Learned estimates of DFT results for real and hypothetical materials (not simulated directly)

[ML-r²SCAN] KBaScWO6 (F-43m), at 300 K: phonon frequency below which 50% of the heat is carried = 81.6 cm^-1
[ML-r²SCAN+rVV10] MnBa2O3 (Pnma, no. 62), at 300 K: phonon frequency below which 50% of the heat is carried = 44.0 cm^-1
[ML-r²SCAN+rVV10] HgBa3B4Te2Se12 (Cc, no. 9), at 300 K: phonon frequency below which 50% of the heat is carried = 20.5 cm^-1
[ML-r²SCAN] VTlP2S7 (C2, no. 5), at 300 K: phonon frequency below which 50% of the heat is carried = 70.3 cm^-1
[ML-r²SCAN+rVV10] Ca2PbRb2Te6 (C2/m, no. 12), at 300 K: phonon frequency below which 50% of the heat is carried = 25.7 cm^-1
[ML-r²SCAN+rVV10] Rb2Ge2Se5 (C2/c), at 300 K: phonon frequency below which 50% of the heat is carried = 18.0 cm^-1
[ML-r²SCAN] LiLuC2O6 (R-3, no. 148), at 300 K: phonon frequency below which 50% of the heat is carried = 58.6 cm^-1
[ML-r²SCAN+U] SrZnNiAs2O8 (P-1, no. 2), at 300 K: phonon frequency below which 50% of the heat is carried = 51.0 cm^-1
[ML-r²SCAN] CdHgMg2S4 (I-42m, no. 121), at 300 K: phonon frequency below which 50% of the heat is carried = 50.7 cm^-1
[ML-r²SCAN] ZnP2O6 (C2/c), at 300 K: phonon frequency below which 50% of the heat is carried = 79.4 cm^-1
[ML-r²SCAN] WYN3 (Cmcm, no. 63), at 300 K: phonon frequency below which 50% of the heat is carried = 73.1 cm^-1
[ML-r²SCAN+rVV10] MoW3Se2Te6 (P3m1, no. 156), at 300 K: phonon frequency below which 50% of the heat is carried = 56.6 cm^-1